Machine-learning estimates, not calculations

According to estimated HSE06, the 1NN complex of one As atom in place of a host O atom with a single Cu interstitial in m-HfO2 (remark: shallow levels aren't counted) has a transition level above valence band (0/-2) of 5.02 eV. At the ML-predicted HSE06 level, the As_O-P_Al pair in θ-Al2O3 (remark: shallow levels aren't counted) shows a transition level above valence band (+1/-1) of 5.04 eV. At the ML-estimated HSE06 level, the Te_Si substitutional defect paired with the Cr_i defect at nearest-neighbour distance in silicon (remark: shallow levels aren't counted) shows a ε(+2/+1) above the valence band maximum of 0.47 eV. According to estimated HSE06, N at an O site paired with interstitial Cu in α-quartz SiO2 (remark: shallow levels aren't counted) has a thermodynamic charge transition level (0/-2) from the valence band of 6.98 eV. At the surrogate HSE06 level, Sn on Zr's site next to interstitial Na in monoclinic ZrO2 (remark: shallow levels aren't counted) shows a +1/-1 level relative to the VBM of 3.97 eV. According to ML-HSE06, the V_C defect as a nearest neighbour of F at an interstitial site in 4H-SiC (remark: shallow levels aren't counted) has an energy of the +1/0 transition above the valence band top of 1.92 eV.